| Crystal | Symmetry | System | Theory | Remark | Result |
|---|---|---|---|---|---|
| Mg$_2$Pb$_2$Se$_9$Te$_2$Zn | Cc | - | ML-r2SCAN+rVV10 | - | bulk modulus K 35 GPa |
| FeNbO$_8$Zn$_4$ | Cmmm | - | ML-r2SCAN+U | - | shear modulus G 60 GPa |
| SiO$_2$–B$_2$O$_3$–Al$_2$O$_3$ glass (91.3 mol% SiO$_2$, 6.5 mol% B$_2$O$_3$, 2.2 mol% Al$_2$O$_3$) | - | - | ML-r2SCAN with HSE06's shift | a learned potential made the glass; this method failed a lab check | predicted Tauc-plot optical bandgap 8.0 eV |
| W(110) bonded to BaSO$_4$(001) | - | - | ML-r2SCAN+rVV10 with HSE06 band edges | - | n-type barrier height 3.6 eV |
| BaYCo2O6 | P4/mmm | neutral O vacancy, O-rich | ML-r2SCAN+U | - | formation energy E$_f$ 0.2 eV |
| amorphous Cu64Nb20Zr16 | - | - | ML-DFT (r2SCAN) | a learned potential made the glass | mass density 8.3 g cm⁻³ |
| PmP2O6Br | I4/mmm | (105) surface | ML-DFT (r2SCAN) | 4f levels left out | valence band maximum below the vacuum level 7.4 eV |
| BiO$_3$Rb | R$\bar{3}$ | - | ML-r2SCAN0 | - | electronic contribution to the dielectric constant 3.3 |
| Ni$_4$O$_5$Zn(150) surface | Immm | - | ML-DFT (r2SCAN) | - | ΔE_H* (r2SCAN) 0.7 eV |
| Hf5Sb3 | P63/mcm | (10-10) surface | ML-DFT (r2SCAN) | - | work function φ 4.2 eV |
| Hf on InAlP$_2$(110) | - | - | ML-DFT (r2SCAN) | - | specific interface energy γ$_i$ -0.9 J/m2 |
| CaCo$_2$O$_{14}$P$_4$ | P1 | - | ML-r2SCAN+U | - | shear modulus G 43 GPa |
| P$_{93}$H$_7$ glass (at.%, 3.464 g/cc) | - | - | ML-r2SCAN+rVV10 | a learned potential made the glass | energy of formation from the elements 0.3 eV/atom |
| LuCrOS2 | C2/m | S on Cr's site, in the growth that favours it most | ML-r2SCAN with HSE06 band edges | further charges may be stable | formation energy for E$_F$ in the middle of the band gap 3.5 eV |
| Bi$_{11}$SbZr$_{20}$ | Amm2 | - | ML-rev-vdW-DF2 | - | heat of formation -0.5 eV/atom |
| IrSn on ZnS(001) | - | - | ML-DFT (r2SCAN) | - | specific interface energy γ$_i$ 1.0 J/m2 |